Approximate values from a learned model (not simulated directly)

According to ML-r2SCAN with HSE06 band edges, ScB12 on O-terminated diamond(111) (remark: this method failed a lab check) has a φ_Bp of 1.96 eV.

According to ML-r2SCAN, Sr3Pt3In (Cmcm) has a bare Drude plasma energy of 3.03 eV.